Predictions of a model fitted to DFT for possibly hypothetical materials

ML-DFT-r2SCAN gives a neutral Mn vacancy in V6MnRu5 (Pm-3m) (Mn-rich) a formation energy E_f of 2.0 eV. ML-DFT-r2SCAN gives a neutral Cu vacancy (Vac_Cu) in VZn₉Cu₃Pd (P4/mmm, no. 123) (in the copper-rich limit) a formation energy E_f of 0.6 eV. ML-DFT-r2SCAN gives a neutral Sr vacancy (V_Sr) in Sr₄Hf₃O₁₀ (Cmce, no. 64) (in the strontium-rich limit) a formation energy E_f of 8.8 eV. ML-DFT-r2SCAN gives a neutral Y vacancy (V_Y) in Y₂Cu₃Al₉ (C2/c, no. 15) (in the yttrium-rich limit) a formation energy E_f of 2.8 eV.